Estimated by a model fitted to DFT

We ran ML-predicted hybrid DFT (HSE06) on a pair made of an In-for-Si substitution and a Be-for-C substitution in 4H-SiC (space group No. 186) and found that its pair binding energy ((Be_C-In_Si)′ from Be_C× + In_Si′, energy released on pairing) is 1 eV.